ML estimates (not calculations).

With ML-DFT-r2SCAN, we obtain for Ca₃P₃N₇ (space group #13) an electronic part of the relative permittivity (ε_el) of 4.31. With ML-DFT-HSE06, we obtain for In₆IrO₁₂ (space group #148) an electronic part of the relative permittivity (ε_el) of 5.47. Calculations on CsNaICl₅ (space group #157) with ML-r2SCAN and r2SCAN+rVV10 yield an electronic part of the relative permittivity (ε_el) of 3.06. Calculations on LiTiOF₃ (space group #4) with ML-r2SCANh yield an electronic part of the relative permittivity (ε_el) of 2.92. With ML-DFT-r2SCAN, we obtain for BaGa₆Hg₂S₁₂ (space group #173) an electronic part of the relative permittivity (ε_el) of 5.72. With ML-DFT-HSE06, we obtain for C₂₂H₂₄Er₂O₁₆ (space group #2) an electronic part of the relative permittivity (ε_el) of 2.68. With ML-DFT-HSE06, we obtain for Ba₄ZrSe₆ (space group #167) an electronic part of the relative permittivity (ε_el) of 5.91. With ML-DFT-HSE06, we obtain for ZnGa₂S₄ (space group #227) an electronic part of the relative permittivity (ε_el) of 6.54. With ML-DFT-r2SCAN, we obtain for B₂Te₃ (space group #1) an optical dielectric constant calculated with r2SCAN of 9.2. With ML-DFT-r2SCAN, we obtain for CuBeO₃ (space group #146) an electronic part of the relative permittivity (ε_el) of 13.3. With ML-DFT-r2SCAN, we obtain for KHfF5 (space group Cmce) an optical dielectric constant calculated with r2SCAN of 2.24. Calculations on Sr₅Ca₁₀Ge₃Sb₄As₂ (space group #148) with ML-r2SCAN and r2SCAN+rVV10 yield an electronic part of the relative permittivity (ε_el) of 9.0. Calculations on LiY(IO₃)₄ (space group #1) with ML-DFT-HSE06 yield an electronic part of the relative permittivity (ε_el) of 3.54. Calculations on Pb₇Ni₈InI₈O₄₈ (space group #1) with ML-DFT-r2SCAN yield an electronic part of the relative permittivity (ε_el) of 5.47. Calculations on HfZr₄Sn₄Ge₇O₂₈ (space group #5) with ML-DFT-r2SCAN yield an optical dielectric constant calculated with r2SCAN of 4.21. With ML-HSEsol, we obtain for Na₂SeI₄Cl₂ (space group #139) an electronic part of the relative permittivity (ε_el) of 5.52.